Calculated results with some random noise added

At the approximate HSE level, O on Se's site next to a vacancy of W in 2H-WSe2 in P63/mmc shows a binding energy of the complex (energy released on pairing) for O_Se⁰ + v_W²⁻ ⇌ (O_Se-v_W)²⁻ of 0.08 eV.
At the approximate HSE level, the Be–S complex (Be_B–S_N) in BN in F-43m shows a binding energy of the complex (energy released on pairing) for neutral defects of 6.07 eV.
According to approximate HSE, the Mg–vacancy complex (Mg_Hf–v_O) in monoclinic HfO2 in P21/c has a binding energy of the complex (energy released on pairing) for Mg_Hf²⁻ + v_O⁰ ⇌ (Mg_Hf-v_O)²⁻ of -0.03 eV.
According to approximate HSE, Al on Ti's site next to Na on Sr's site in tetragonal SrTiO3 in I4/mcm (remark: sensitive to the host's soft mode; the perfect host can distort, which the reference lacks) has a binding energy of the complex (energy released on pairing) for Al_Ti⁻ + Na_Sr⁻ ⇌ (Al_Ti-Na_Sr)²⁻ of -0.34 eV.
At the approximate HSE level, the Zn–Zn complex (Zn_Sn–Zn_Sn) in rutile SnO2 in P42/mnm (remark: the host may rearrange around Zn_Sn–Zn_Sn(+2); the host may rearrange around Zn_Sn(+2)) shows a binding energy of the complex (energy released on pairing) for Fermi energy at the valence band edge of 1.01 eV.
At the approximate HSE level, Cl on O's site next to Na on Cu's site in Cu2O in Pn-3m shows a binding energy of the complex (energy released on pairing) for Fermi energy at mid-gap of 0.28 eV.
According to approximate HSE, the Al–N complex (Al_Ga–N_O) in beta-Ga2O3 (remark: Al_Ga–N_O(+3) has rearranged away from the named sites) has a binding energy of the complex (energy released on pairing) for Al_Ga⁰ + N_O³⁺ ⇌ (Al_Ga-N_O)³⁺ of 0.1 eV.
According to approximate HSE, the Al–H complex (Al_Si–H_i) in sinoite (Si2N2O) has a binding energy of the complex (energy released on pairing) for neutral defects of 4.47 eV.
According to approximate HSE, the Al–P complex (Al_Ge–P_Ge) in diamond-cubic Ge in Fd-3m has a binding energy of the complex (energy released on pairing) for Al_Ge⁻ + P_Ge⁺ ⇌ (Al_Ge-P_Ge)⁰ of 0.54 eV.
According to approximate HSE, the N–Sr complex (N_O–Sr_La) in rhombohedral perovskite LaAlO3 (remark: the host may rearrange around N_O–Sr_La(+1); the host may rearrange around N_O(+2)) has a binding energy of the complex (energy released on pairing) for N_O²⁺ + Sr_La⁻ ⇌ (N_O-Sr_La)⁺ of 0.14 eV.
According to approximate HSE, the F–F complex (F_O–F_O) in monoclinic ZrO2 in P21/c has a binding energy of the complex (energy released on pairing) for F_O⁰ + F_O⁺ ⇌ (F_O-F_O)⁺ of 0.1 eV.
According to approximate HSE, the Al–Sc complex (Al_Hf–Sc_Hf) in ordered Hf0.5Zr0.5O2 in Pc (an ordered alloy) has a binding energy of the complex (energy released on pairing) for Al_Hf⁻ + Sc_Hf⁻ ⇌ (Al_Hf-Sc_Hf)²⁻ of -0.03 eV.
According to approximate HSE, the complex formed by S on the C site and vanadium on the Si site in 4H-SiC has a binding energy of the complex (energy released on pairing) for S_C²⁺ + vanadium_Si⁰ ⇌ (S_C-vanadium_Si)²⁺ of 0.71 eV.
At the approximate HSE level, the As–S complex (As_Si–S_O) in quartz (SiO2) in P3221 shows a binding energy of the complex (energy released on pairing) for As_Si⁻ + S_O⁰ ⇌ (As_Si-S_O)⁻ of 1.31 eV.
At the approximate HSE level, the C–Li complex (C_As–Li_i) in cubic GaAs shows a binding energy of the complex (energy released on pairing) for neutral defects of 1.75 eV.
According to approximate HSE, the Ga–Ti complex (Ga_Mg–Ti_Mg) in B1 MgO has a binding energy of the complex (energy released on pairing) for Ga_Mg⁻ + Ti_Mg⁰ ⇌ (Ga_Mg-Ti_Mg)⁻ of -0.02 eV.
At the approximate HSE level, the Be–Mg complex (Be_Ga–Mg_Ga) in α-GaN (remark: the host may rearrange around Be_Ga–Mg_Ga(+1)) shows a binding energy of the complex (energy released on pairing) for Be_Ga⁰ + Mg_Ga⁰ + h⁺ ⇌ (Be_Ga-Mg_Ga)⁺ of 0.66 eV.
According to approximate HSE, the F–vacancy complex (F_O–v_Al) in alpha-Al2O3 in R-3c (remark: F_O–v_Al(+3) can rearrange into a lower defect; the host may rearrange around F_O–v_Al(+3); v_Al(+3) can rearrange into a lower defect; the host may rearrange around v_Al(+3); v_Al can rearrange into a lower defect) has a binding energy of the complex (energy released on pairing) for Fermi energy at the valence band edge of 0.33 eV.
According to approximate HSE, Si on Y's site next to interstitial O in cubic Y2O3 in Ia-3 (remark: the host may rearrange around Si_Y–O_i(0)) has a binding energy of the complex (energy released on pairing) for neutral defects of 3.16 eV.
At the approximate HSE level, F on O's site next to a vacancy of O in rutile GeO2 in P42/mnm shows a binding energy of the complex (energy released on pairing) for F_O⁺ + v_O²⁺ ⇌ (F_O-v_O)³⁺ of -0.21 eV.
At the approximate HSE level, a silicon divacancy (v_Si–v_Si) in zinc blende Si0.5Ge0.5 (an ordered alloy) (remark: v_Si–v_Si(0) can rearrange into a lower defect; v_Si–v_Si can rearrange into a lower defect) shows a binding energy of the complex (energy released on pairing) for neutral defects of 0.56 eV.
According to approximate HSE, the P–P complex (P_Si–P_Si) in zircon (ZrSiO4) has a binding energy of the complex (energy released on pairing) for P_Si⁻ + P_Si⁺ ⇌ (P_Si-P_Si)⁰ of 0.46 eV.
At the approximate HSE level, the B–S complex (B_C–S_C) in C in Fd-3m shows a binding energy of the complex (energy released on pairing) for B_C⁻ + S_C²⁺ ⇌ (B_C-S_C)⁺ of 2.91 eV.
According to approximate HSE, Mg on In's site next to Zr on In's site in bixbyite In2O3 in Ia-3 has a binding energy of the complex (energy released on pairing) for Fermi energy at the conduction band edge of 0.45 eV.